# Learned estimates of DFT results for materials that may not exist (not simulated directly)

ML-DFT (r2SCAN) run on La2BiCuS5 (Pnma, #62) finished: electron density of states mass = 2.40 m_e